Neural-network predictions for possibly hypothetical materials.

We ran ML-r²SCAN on CaCu2F12Pd2Zn in No. 102 and found that its cohesive energy is 3.87 eV per atom.